Recall: the ML-estimated band gap of P-1 Cu0.15Ag0.85P15 is 1.29 eV.
Furthermore, Mg0.7Zn0.3In2Se4 [Fd-3m] exhibits an ML-estimated band gap of 1.6 eV.
Answer: the room-temperature ML-estimated bandgap of SmC5.4Si0.6N9 is 3.92 eV.
Ba2LaCu5S6    ML-estimated band gap energy    1.47 eV
Actually the ML-estimated bandgap of ZnAg2GeS4 is 2.63 eV.
NaW0.2Mn1.8O4 is described by an ML-estimated band-gap energy of 2.2 electron volts.
Re: ML-estimated bandgap of PbTe0.5Se0.35O0.006S0.144
It's 0.22 eV.
It is known that Bi2Te0.95S2.05 has an ML-estimated E_g of 0.79 eV.
Worth remembering: Ge0.8Sn0.2O2 has an ML-estimated forbidden gap of 4.1 electronvolts.
Actually the ML-estimated band gap of CaYAgSe3 (P21/m) is 2.49 eV.
pretty sure the ML-estimated band gap of Re3Sn6As4P7 is 0.46 electron volts
As a reference point, CsNa2P has an ML-estimated band gap of 1.27 eV.
ML-estimated band gap [Ba0.06Sr1.94ZnGe2O7] = 5.07 electronvolts
In the case of Rb2Ta3Cu8S12, the room-temperature ML-estimated E_g is 2.70 eV.
What's the ML-estimated band gap of AgInGeS4? It's 3.13 eV.
As discussed, the ML-estimated fundamental band gap of K2CoAg3S8In3 is 1.90 eV.